The ML-estimated bulk modulus K of B2PdC4N4 at room temperature is 26 GPa.
The ML-estimated bulk modulus K of K3MgH5 at room temperature is 20 GPa.
The ML-estimated bulk modulus K of Sr2CaTl2Cu2O8 at room temperature is 52 GPa.
The ML-estimated bulk modulus K of TbGdO3 at room temperature is 150 GPa.
The ML-estimated bulk modulus K of SnAsI5 at room temperature is 13 GPa.
The ML-estimated bulk modulus K of Ni5Ga3Si2 at room temperature is 90 GPa.
The ML-estimated bulk modulus K of Zn3Bi2FeS7 at room temperature is 59 GPa.
The ML-estimated bulk modulus K of NH4As4O6Cl at room temperature is 22 GPa.